# Neural-network predictions for materials that may not exist (not calculations)

Task: estimate the ML model of the study of a defect (r2SCAN, against HSE06's band edges) result for hydrogen in an interstitial position in InGa$_{7}$As$_{8}$ [F$\bar{4}$3m, cubic] (remark: further charges may be stable).
Answer: energy of formation of the defect with the Fermi energy at the gap centre, in the growth limit that favours it 1.98 eV

Q: What does an ML model of the study of a defect (r2SCAN, against HSE06's band edges) give for indium at the cadmium position in Cd$_{3}$BeS$_{4}$ [I$\bar{4}$2m, tetragonal] (remark: further charges may be stable)?
A: The energy of formation of the defect with the Fermi energy at the gap centre, in the growth limit that favours it is -0.40 eV.

Task: estimate the ML-r2SCAN with HSE06 band edges result for chlorine at the oxygen position in BaGa$_{2}$Si$_{2}$O$_{8}$ [C2/c, monoclinic] (at the chemical potential limit most favorable to the defect) (remark: further charges may be stable).
Answer: defect formation energy at mid-gap 1.14 eV

Task: estimate the ML-r2SCAN with HSE06 band edges result for the oxygen self-interstitial in AuSbO$_{4}$ [P2$_{1}$/m, monoclinic] (at the chemical potential limit most favorable to the defect) (remark: further charges may be stable).
Answer: defect formation energy at mid-gap 2.29 eV

Q: What does ML-r2SCAN with HSE06 band edges give for carbon at the arsenic position in TaRuAs [F$\bar{4}$3m, cubic] (at the chemical potential limit most favorable to the defect) (remark: further charges may be stable)?
A: The defect formation energy at mid-gap is 5.51 eV.

Task: estimate the ML model of the study of a defect (r2SCAN+rVV10, against HSE06's band edges) result for an antimony-on-selenium antisite defect in SbSe$_{2}$ [C2/m, monoclinic] (remark: further charges may be stable).
Answer: energy of formation of the defect with the Fermi energy at the gap centre, in the growth limit that favours it 1.14 eV

Q: What does an ML model of the study of a defect (r2SCAN, against HSE06's band edges) give for aluminum at the silicon position in KSi$_{2}$P$_{3}$ [C2/c, monoclinic] (remark: further charges may be stable)?
A: The energy of formation of the defect with the Fermi energy at the gap centre, in the growth limit that favours it is 0.56 eV.

Q: What does ML-r2SCAN+rVV10 with HSE06 band edges give for strontium at the cesium position in CsZnBi [Cmcm, orthorhombic] (at the chemical potential limit most favorable to the defect) (remark: further charges may be stable)?
A: The defect formation energy at mid-gap is 0.76 eV.

Q: What does ML-r2SCAN with HSE06 band edges give for samarium at the magnesium position in kieserite (MgSO$_{4}$·H$_{2}$O) (at the chemical potential limit most favorable to the defect) (remark: further charges may be stable)?
A: The defect formation energy at mid-gap is 2.28 eV.

Task: estimate the ML-r2SCAN+rVV10 with HSE06 band edges result for an aluminum vacancy (V(Al)) in AlScSe₃ [Cmc2₁, no. 36] (in the growth that favours it most) (remark: further charges may be stable).
Answer: defect formation energy at mid-gap 1.54 eV

Task: estimate the ML-r2SCAN with HSE06 band edges result for silicon at the zinc position in Zn$_{2}$MoO$_{4}$(TeO$_{3}$) [P2$_{1}$, monoclinic] (at the chemical potential limit most favorable to the defect) (remark: further charges may be stable).
Answer: defect formation energy at mid-gap 1.18 eV

Task: estimate the ML-r2SCAN with HSE06 band edges result for a silver-on-calcium antisite defect in Ag$_{2}$CaGeS$_{4}$ [I$\bar{4}$, tetragonal] (at the chemical potential limit most favorable to the defect) (remark: further charges may be stable).
Answer: defect formation energy at mid-gap -0.17 eV

Q: What does ML-r2SCAN+rVV10 with HSE06 band edges give for a selenium monovacancy in AgCdGaTeSe$_{2}$ [C222$_{1}$, orthorhombic] (at the chemical potential limit most favorable to the defect) (remark: further charges may be stable)?
A: The defect formation energy at mid-gap is 1.72 eV.

Q: What does ML-r2SCAN with HSE06 band edges give for lithium at the zinc position in ZnIn$_{2}$SnP$_{4}$ [I$\bar{4}$2m, tetragonal] (at the chemical potential limit most favorable to the defect) (remark: further charges may be stable)?
A: The defect formation energy at mid-gap is 0.44 eV.

Task: estimate the ML-r2SCAN with HSE06 band edges result for interstitial Se in Nb2Pt3Se8 [Pbam] (in the growth that favours it most) (remark: further charges may be stable).
Answer: defect formation energy at mid-gap 1.41 eV

Task: estimate the ML-r2SCAN with HSE06 band edges result for O vacancy in BaSrCaWO6 [P1] (in the growth that favours it most) (remark: further charges may be stable).
Answer: defect formation energy at mid-gap -1.24 eV

Q: What does ML-r2SCAN with HSE06 band edges give for aluminum at the titanium position in BaTi$_{5}$O$_{11}$ [P2$_{1}$/c, monoclinic] (at the chemical potential limit most favorable to the defect) (remark: further charges may be stable)?
A: The defect formation energy at mid-gap is 0.47 eV.

Task: estimate the ML-r2SCAN+rVV10 with HSE06 band edges result for a thallium monovacancy in TlGaTe$_{2}$ [I$\bar{4}$2d, tetragonal] (at the chemical potential limit most favorable to the defect) (remark: further charges may be stable).
Answer: defect formation energy at mid-gap -0.29 eV

Task: estimate the ML-r2SCAN+rVV10 with HSE06 band edges result for nitrogen at the oxygen position in SiAs$_{4}$O$_{8}$ [P1, triclinic] (at the chemical potential limit most favorable to the defect) (remark: further charges may be stable).
Answer: defect formation energy at mid-gap 2.18 eV

Q: What does ML-r2SCAN+rVV10 with HSE06 band edges give for O on As's site in SiAs2 [Pbam] (in the growth that favours it most) (remark: further charges may be stable)?
A: The defect formation energy at mid-gap is 2.59 eV.

Q: What does ML-r2SCAN with HSE06 band edges give for a nitrogen monovacancy in Mg$_{2}$Si$_{5}$N$_{8}$ [Pmn2$_{1}$, orthorhombic] (at the chemical potential limit most favorable to the defect) (remark: further charges may be stable)?
A: The defect formation energy at mid-gap is 2.25 eV.

Task: estimate the ML-r2SCAN+rVV10 with HSE06 band edges result for nitrogen at the oxygen position in BiCuO$_{2}$ [P2$_{1}$/m, monoclinic] (at the chemical potential limit most favorable to the defect) (remark: further charges may be stable).
Answer: defect formation energy at mid-gap 3.01 eV

Q: What does an ML model of the study of a defect (r2SCAN, against HSE06's band edges) give for magnesium in an interstitial position in LaBiO$_{3}$ [R3c, rhombohedral] (remark: further charges may be stable)?
A: The energy of formation of the defect with the Fermi energy at the gap centre, in the growth limit that favours it is 2.87 eV.